# Values estimated by a neural network for known or invented materials (not simulated directly)

ML-r2SCAN and r2SCAN+rVV10 gives SrV2O2F8 (space group P-1, triclinic) a static dielectric constant of 7.6.

ML-r2SCAN meta-GGA predicts that Th3N4 (space group Pnma, orthorhombic) has a static dielectric constant of 51.4.

ML-r2SCAN+U and HSE06 gives Sr3TiMo2O9 (space group C2) a static dielectric constant of 36.3.

ML-r2SCAN and r2SCAN+rVV10 gives Ba3TiS5 (space group I4/mcm, tetragonal) a static dielectric constant of 16.1.

ML-r2SCANh predicts that MgZnAs2 (space group Pca21) has a static dielectric constant of 19.1.

ML-r2SCAN and r2SCAN+rVV10 predicts that K2CaZn2Se4 (space group C2/m) has a static dielectric constant of 9.9.

ML-r2SCAN meta-GGA gives Sr3GeO (space group Pnma, orthorhombic) a static dielectric constant of 27.0.

ML-r2SCAN+U, with HSE06's ε∞ predicts that Ca2Cu(OH)6 (space group P21/c, monoclinic) has a static dielectric constant of 10.8.

ML-r2SCAN and HSE06 predicts that La13Gd3S24 (space group C2, monoclinic) has a static dielectric constant of 17.6.

ML-r2SCAN and r2SCAN+rVV10 predicts that CdZn2TeSe2 (space group Imm2, orthorhombic) has a static dielectric constant of 10.0.

ML-r2SCAN meta-GGA predicts that Ag2Cr3Hf4Zr3O24 (space group P1, triclinic) has a static dielectric constant of 16.2.

ML-r2SCAN and r2SCAN+rVV10 predicts that Cs3K3Li4CuTe6Au (space group P-1, triclinic) has a static dielectric constant of 9.6.

ML-PBEsol+U predicts that Sc7GaO12 (space group F-43m, cubic) has a static dielectric constant of 15.6.

ML-r2SCAN and r2SCAN+rVV10 gives SrSn2H7C5S6 (space group Pccn, orthorhombic) a static dielectric constant of 7.0.

ML-r2SCAN and r2SCAN+rVV10 predicts that Tl2CaBr8 (space group C2/m, monoclinic) has a static dielectric constant of 8.3.

ML-r2SCAN meta-GGA predicts that GdIr3O6 (space group C2/m, monoclinic) has a static dielectric constant of 13.5.